Formula, Symmetry, Functional, Remark, net magnetic moment μ [μB/atom]
MgCoRhAg, #216, ML-r²SCAN, -, 0.599
GdHfCu4, #191, ML-r²SCAN, -, 0.001
MgNi2Ag2Pd10PbSe20, #186, ML-r²SCAN, -, 0.001
Sr13Ca4Sn9Pd2O39, #14, ML-HSE06, -, 0.000
YGaTe3, #40, ML-r2SCAN+rVV10, -, 0.000
AgIn2GaAs2Te2, P-4m2, ML-r2SCAN+rVV10, -, 0.000
HgBr2, Cmce, ML-HSE06+D3, -, 0.000
LiCu3MnS4, #215, ML-r²SCAN, -, 0.315
Ho5Ga2Te2, Cmce, ML-r²SCAN, 4f moments left out, 0.163
K3Hf4Ti8N16, #160, ML-GGA-PBEsol, -, 0.000
TiAlPdSeS2, C2/m, ML-r2SCAN+rVV10, -, 0.000
Zn5N2O2, #55, ML-r2SCAN+rVV10, -, 0.000
La2CoIrN, #123, ML-r²SCAN, -, 0.001
Li4In7AlGe4Sb4, R3m, ML-r2SCAN+rVV10, -, 0.000
ScCu2AlZn8, #191, ML-r²SCAN, -, 0.000
RaCu3Sn4O12, #204, ML-r2SCAN+U, -, 0.074